According to ML-r2SCAN, Sr5CaO6 (C2/m, No. 12) (absolute temperature 300 K) has a median heat-carrier lifetime of 18.2 ps.